Within ML-DFT (r2SCAN), laurionite (Pb(OH)Cl) is found to have a predicted bandgap volume deformation potential α_V of 0.44 eV.